{"compound": "orthorhombic LiScHfTe₄", "space_group": "Imma, #74", "method": "ML-r2SCAN", "electron band mass [m_0]": 0.4}
{"compound": "rhombohedral Y₄Ti₃O₁₂", "space_group": "R3̄, #148", "method": "ML-r2SCAN", "electron band mass [m_0]": 5}
{"compound": "monoclinic Cs₂NaInF₆", "space_group": "P2₁/c, #14", "method": "ML-r2SCAN", "electron band mass [m_0]": 0.6}
{"compound": "monoclinic CsRe₃S₄F₂", "space_group": "P2₁/c, #14", "method": "ML-r2SCAN+rVV10", "electron band mass [m_0]": 3}
{"compound": "Sr(IO3)2·H2O", "space_group": "P21/c", "method": "ML-r2SCAN", "electron band mass [m_0]": 2.0}
{"compound": "triclinic C₆H₇N₅O₄S", "space_group": "P1̄, #2", "method": "ML-r2SCAN+rVV10", "electron band mass [m_0]": 7}
{"compound": "cubic Fr₄K₃Ba₂Bi₂I₅Br₁₂", "space_group": "Fm3̄m, #225", "method": "ML-r2SCAN+rVV10", "electron band mass [m_0]": 0.7}
{"compound": "monoclinic POF", "space_group": "P2₁/c, #14", "method": "ML-r2SCAN+rVV10", "electron band mass [m_0]": 1.4}
{"compound": "orthorhombic Na₃AgO₂", "space_group": "Ibam, #72", "method": "ML-r2SCAN", "electron band mass [m_0]": 0.6}
{"compound": "cubic LiBa₄B₃N₆", "space_group": "Im3̄m, #229", "method": "ML-r2SCAN", "electron band mass [m_0]": 0.6}
{"compound": "trigonal KAgMnCl₆", "space_group": "P312, #149", "method": "ML-r2SCAN+U+rVV10", "electron band mass [m_0]": 6}
{"compound": "RbPdHBr6", "space_group": "P-1", "method": "ML-r2SCAN+rVV10", "electron band mass [m_0]": 1.2}
{"compound": "orthorhombic La₂Y₂TiTeO₁₄", "space_group": "Pmn2₁, #31", "method": "ML-HSE06 with spin-orbit coupling where it matters, over all directions", "electron band mass [m_0]": 1.9}
{"compound": "orthorhombic Ba₇EuTa₂BiO₁₅", "space_group": "Fdd2, #43", "method": "ML-r2SCAN", "electron band mass [m_0]": 22}
{"compound": "monoclinic Cs₂₀NbH₃Br₁₂Cl₉", "space_group": "C2, #5", "method": "ML-r2SCAN+rVV10", "electron band mass [m_0]": 6}
{"compound": "Ca2LaBiO6", "space_group": "P21/c", "method": "ML-r2SCAN", "electron band mass [m_0]": 0.9}
{"compound": "K3Rb6Ge2PtF27", "space_group": "P222", "method": "ML-r2SCAN", "electron band mass [m_0]": 29}
{"compound": "triclinic SrCaCd₂Te₂O₁₀", "space_group": "P1̄, #2", "method": "ML-r2SCAN", "electron band mass [m_0]": 0.4}
{"compound": "monoclinic Ba₂Li₂USe₅", "space_group": "C2/m, #12", "method": "ML-r2SCAN+rVV10", "electron band mass [m_0]": 7}
{"compound": "HfZr2Cl6", "space_group": "Cm", "method": "ML-r2SCAN+rVV10", "electron band mass [m_0]": 1.8}
{"compound": "orthorhombic Ag₂PdBr₂Cl₂", "space_group": "Cmmm, #65", "method": "ML-r2SCAN+rVV10", "electron band mass [m_0]": 1.2}
{"compound": "RaHI", "space_group": "P-1", "method": "ML-r2SCAN+rVV10", "electron band mass [m_0]": 0.5}
{"compound": "monoclinic BiGaSnO₅", "space_group": "C2/c, #15", "method": "ML-r2SCAN", "electron band mass [m_0]": 0.9}
{"compound": "Na3Cr3TiS8", "space_group": "R-3m", "method": "ML-r2SCAN", "electron band mass [m_0]": 1.6}